Estimates for ideal, clean interfaces

ML-r2SCAN+rVV10 run on cubic scandium arsenide (100)/cubic Ni3Ge (110) junction finished: work of separation = 2.76 J/m²
ML-r2SCAN+rVV10 run on Fm-3m TaC(100) on I4/mcm CoSn2(100) finished: work of separation = 1.32 J/m²